NaErF4 (space group I41/amd), at 300 K
functional: ML-r2SCAN+U
isotopically pure lattice thermal conductivity: 3.03 W/(m K)

SrGaS$_{3}$ (space group P$\bar{1}$, #2), temperature: 300 K
functional: ML-DFT (r2SCAN)
isotopically pure lattice thermal conductivity: 1.68 W/(m K)

Ni$_{2}$HgF$_{6}$ (space group P2/c, #13), temperature: 300 K
functional: ML-r2SCAN+U
isotopically pure lattice thermal conductivity: 3.08 W/(m K)

Ca$_{2}$Al$_{5}$F$_{19}$ (space group C2/m, #12), temperature: 300 K
functional: ML-DFT (r2SCAN)
isotopically pure lattice thermal conductivity: 2.42 W/(m K)

LiTiRhGe (space group F$\bar{4}$3m, #216), temperature: 300 K
functional: ML-DFT (r2SCAN)
isotopically pure lattice thermal conductivity: 17.2 W/(m K)

SrIn$_{2}$P$_{2}$ (space group R$\bar{3}$m, #166)
functional: ML-DFT (r2SCAN)
mean lattice thermal conductivity with one isotope of each element at 300 K by the Boltzmann equation in r2SCAN: 8.4 W/(m K)

CaAgTaO$_{4}$ (space group Pnma, #62), temperature: 300 K
functional: ML-DFT (r2SCAN)
isotopically pure lattice thermal conductivity: 1.81 W/(m K)

Fe$_{7}$Ni$_{14}$O$_{22}$ (space group Cm, #8), temperature: 300 K
functional: ML-r2SCAN+U
isotopically pure lattice thermal conductivity: 11.1 W/(m K)

NiPtO$_{3}$ (space group R3c, #161), temperature: 300
functional: ML-DFT (r2SCAN)
mean lattice thermal conductivity with one isotope of each element at 300 K by the Boltzmann equation in r2SCAN: 42 W/(m K)

BaSr$_{3}$H$_{4}$S$_{8}$ (space group R3, #146), temperature: 300 K
functional: ML-r2SCAN+U
isotopically pure lattice thermal conductivity: 0.74 W/(m K)

LaScAl$_{2}$O$_{6}$ (space group P6$_{3}$22, #182), temperature: 300 K
functional: ML-DFT (r2SCAN)
isotopically pure lattice thermal conductivity: 6.4 W/(m K)

LaMg3N3 (space group P63/mmc)
functional: ML-DFT (r2SCAN)
mean lattice thermal conductivity with one isotope of each element at 300 K by the Boltzmann equation in r2SCAN: 5.5 W/(m K)